Estimated by a model fitted to DFT

Compound; Symmetry; Case; Functional; Remark; Result
monoclinic hafnia; P2₁/c; interstitial Co atom adjacent to an interstitial Na atom; estimated HSE06; -; E_b (positive means attraction) for (Coᵢ–Naᵢ)• from Coᵢ× + Naᵢ• 0.15 eV
monoclinic ZrO2; P21/c; La on Zr's site next to P on Zr's site; ML-estimated HSE06; -; E_b (positive means attraction) for Fermi energy at mid-gap 0.85 eV
HZO; Pc; Be incorporated on the Hf sublattice adjacent to an O self-interstitial, alloy with ordered site occupancy; ML-predicted HSE06; -; E_b (positive means attraction) for neutral pair from neutral constituents 2.02 eV
θ-Al2O3; C2/m; Ba on Al's site next to Li on Al's site; surrogate HSE06; shallow levels aren't counted; (−3/−2) thermodynamic transition level above the valence band edge 2.97 eV
alpha-quartz silicon dioxide; P3₂21; F incorporated on the O sublattice adjacent to Lu incorporated on the Si sublattice; ML-HSE06; -; E_b (positive means attraction) for (F_O–Lu_Si)′′ from F_O′ + Lu_Si′ 0.03 eV
3C-silicon carbide; -; diffusion of the Sr_Si-V_Si complex, charge state +2; estimated r²SCAN; -; migration barrier 5.34 eV
wurtzite GaN; P63mc; Hf on Ga's site next to interstitial H; ML-predicted HSE06; -; E_b (positive means attraction) for Fermi energy at mid-gap -0.27 eV